ML estimates for possibly hypothetical materials (not simulated directly).

ML-r2SCAN+rVV10 with HSE06 band edges gives TmIn3(100) [Pm-3m] on a BaAu2O4(110) [I41/a] substrate (remark: this method failed a lab check; 4f levels left out) an electron barrier of 0.95 eV. ML-HSE06 predicts that the (0001) surface of CdAsP [P3] (from the bulk band edges) has an ionization energy of 4.64 eV. ML-r2SCAN+rVV10 gives K2TcI4Cl2 [C2/m] a hole mass of 1.09 m_e. ML-r2SCAN+rVV10 predicts that melt-quenched amorphous P20.1Ba18.6O46N15.3 (remark: a learned potential made the glass) has a density of 4.37 g/cm³. ML-r2SCAN+rVV10 predicts that triclinic C20H16Cl2N2O4Zn2 [P-1, triclinic] has an estimated band gap of 3.06 eV. ML-r2SCAN+rVV10 gives the (101) surface of monoclinic ScHf3(CN2)3N3 [P21, monoclinic] (from the bulk band edges) an ionization energy of 6.29 eV. ML-r2SCAN gives orthorhombic PrMgGa3 [Cmcm, orthorhombic] a phonon-limited resistivity at 300 K of 35.4 μΩ cm. ML-r2SCAN+rVV10 with HSE06 band edges predicts that a vacancy on the tin sublattice in hexagonal Mg3In28Sn8Te32 [P63, hexagonal] (remark: further charges may be stable) has a transition level above valence band (0/-1) of 0.19 eV. ML-HSE06 predicts that Bi12OsO20 [I23] has an estimated band gap of 1.48 eV. ML-vdW-DF-cx gives hexagonal Ba2RhZn [P63/mmc, hexagonal] an energy of formation of -0.27 eV/atom. ML-r2SCAN+rVV10 with HSE06 band edges gives the Y2SiO5(11-1) [C2/c]/BaCu2S2(001) [Pnma] interface a valence offset (film less substrate) of -3.11 eV. ML-r2SCAN gives a-SiO2/(Ge,Sm)O_x/a-HfO2 (interlayer with Ge:Sm = 50:50 and 3.6×10¹⁴ cations cm⁻²) (remark: a learned potential made the glass; this method failed a lab check; the HfO2 is largely crystalline) a threshold shift of -0.263 V. ML-r2SCAN+rVV10 with HSE06 band edges gives the Se(10-10) [P3121]/SrTiO3(100) [Pm-3m] interface a valence offset (film less substrate) of 1.32 eV. ML-r2SCAN+rVV10 predicts that amorphous Zn60Hf16In15Sn9 oxide (remark: a learned potential made the glass) has a formation energy of -2.05 eV/atom. ML-r2SCAN+rVV10 predicts that orthorhombic BaAg2SiTe2Se2 [Fmm2, orthorhombic] has a hole mass of 0.39 m_e. ML-r2SCAN predicts that the (001) surface of monoclinic Y2Mn2Ge2C [C2/m, monoclinic] has a surface energy of 1.32 J/m2.